formula & symmetry & case & method & remark & result \\
\hline
CuZnMo2O8 & P1, no. 1 & - & ML-r²SCAN & - & low-frequency dielectric constant 11.3 \\
TiTe2Se(1 0 -3) surface & P21/m, no. 11 & - & ML-rev-vdW-DF2 & - & surface energy σ 0.24 J/m^2 \\
BaPd2O3(0 0 1) surface & I41/amd, no. 141 & from the bulk band edges & ML-r²SCAN & - & ionization energy 3.55 eV \\
Ba2ZnPt2NO6 & Pca21 & - & ML-r²SCAN & without LO-TO splitting & maximum zone-center phonon frequency (no LO-TO splitting) 1030 cm^-1 \\
amorphous ZrO2–MoCr3 interface, with 2 O/nm² at the interface & - & - & ML-r²SCAN & a learned potential made the glass & work per unit area to separate the interface without relaxation 3.17 J/m^2 \\
junction between β-AlGaO3 and β-Al0.75In0.25GaO3, (001) orientation, at the in-plane lattice constant of β-Al0.25In0.25Ga1.5O3 & - & - & an ML model of a dielectric-dependent hybrid+SOC & this method failed a lab check & ΔEc (β-Al0.75In0.25GaO3 relative to β-AlGaO3) -0.42 eV \\
a-N0.42Ge0.38C0.13H0.07 (ρ = 2.604 g/cm³) & - & - & ML-r²SCAN & a learned potential made the glass & εs 10.0 \\
RbLiTeO3·2H2O & P1 & N on O's site & ML-DD-RSH-CAM & further charges may be stable & acceptor ionization energy (0/−) 3.60 eV \\
NiAuSe2 & I-42d, no. 122 & - & ML-r2SCAN+rVV10 & - & bare plasma frequency ωpl 2.97 eV \\
SrAl4O7 & C2/c, no. 15 & substitutional lithium on the strontium site & ML-DD-RSH-CAM & further charges may be stable & acceptor ionization energy (0/−) 2.43 eV \\
a-Ge25Sb32Se43 & - & - & ML-r²SCAN & a learned potential made the glass & εs 25.3 \\
ZrNi3As2 & C2/m & - & ML-r2SCAN, quasi-harmonic to first order & - & direction-averaged linear expansion coefficient αL(300 K) computed with the r2SCAN functional 11.7 ×10⁻⁶ K⁻¹ \\
amorphous As83Ti17 oxide & - & - & an ML model of a learned potential & - & dens. 3.63 g/cc \\
Mn3Nb3GaN4 & I-4m2 & - & ML-r²SCAN & without LO-TO splitting & maximum zone-center phonon frequency (no LO-TO splitting) 648 cm^-1 \\
a-Al0.6Si0.4OxNy (N/(N+O) = 0.47) & - & - & ML-r2SCAN with HSE06's shift & a learned potential made the glass; this method failed a lab check & predicted optical gap E_opt from Tauc extrapolation 4.90 eV \\
amorphous Mo81Al19 oxide & - & - & ML-r2SCAN+rVV10 & a learned potential made the glass & formation energy relative to the pure elements -2.39 eV/atom \\
amorphous P0.5Mg0.5O1.07N0.46 on monolayer WS2 & - & - & ML-r2SCAN with hybrid band edges & a learned potential made the glass; this method failed a lab check & ΔEc (P0.5Mg0.5O1.07N0.46 relative to WS2) 2.83 eV \\
BaGd2Si3O10(1 0 0) surface & P21/m, no. 11 & - & ML-r²SCAN & - & ionization energy 5.94 eV \\
TbZn4 & P4/mbm & - & ML-r2SCAN, quasi-harmonic to first order & - & direction-averaged linear expansion coefficient αL(300 K) computed with the r2SCAN functional 16.7 ×10⁻⁶ K⁻¹ \\
Ba2AgAuAs2 & P-6m2, no. 187 & - & ML-HSE06 & - & predicted band gap Eg 0.03 eV \\
orthorhombic MgB7 (010) on orthorhombic BaI2 (100) & - & - & ML-r2SCAN+rVV10 with HSE06 band edges & - & ΔEv (MgB7 relative to BaI2) 1.79 eV \\
Pr2Co2In & Immm, no. 71 & - & ML-r²SCAN & - & modulus of elasticity in shear 24.8 GPa \\
a-Ta2O5-HfO2-TiO2 (40 mol% HfO2 and 11.9 mol% TiO2, balance Ta2O5) & - & - & ML-r2SCAN with HSE06's shift & a learned potential made the glass; this method failed a lab check & predicted optical gap E_opt from Tauc extrapolation 4.58 eV \\
Hf4Al6Ni3Pt3 & P1, no. 1 & - & ML-r²SCAN & - & predicted band gap Eg 0.00 eV \\
a-Al52S40Se8 & - & - & ML-r2SCAN+rVV10 & a learned potential made the glass & formation energy relative to the pure elements -0.92 eV/atom \\
junction between β-AlGaO3 and β-AlIn0.25Ga0.75O3, (−201) orientation, at the in-plane lattice constant of β-Al1.25In0.5Ga0.25O3 & - & - & an ML model of a dielectric-dependent hybrid+SOC & this method failed a lab check & ΔEv (β-AlGaO3 relative to β-AlIn0.25Ga0.75O3) -0.10 eV \\
Ta6Cr2Co9Ni & R-3m, no. 166 & - & ML-r²SCAN & - & modulus of elasticity in shear 103 GPa \\
CaSnF6(1 1 1) surface & Fm-3m, no. 225 & - & ML-r²SCAN & - & surface energy σ 0.56 J/m^2 \\
YSc7Pd6Pt42Au8 & Fm-3m, no. 225 & - & ML-r²SCAN & - & bulk modulus 214 GPa \\
P-6m2 ZrTe(10-10) on I41/amd TiO2(101) & - & - & ML-r2SCAN+rVV10 & this method failed a lab check & work of separation 0.33 J/m^2 \\
Sn(100) on Sr-ended SrHfO3(101) (orthorhombic perovskite structure) & - & - & ML-r2SCAN+rVV10 with HSE06 band edges & - & electron barrier height 2.23 eV \\
MgMnSc4S8 & R3m & (01-12) surface & ML-r²SCAN & - & ionization energy 5.70 eV \\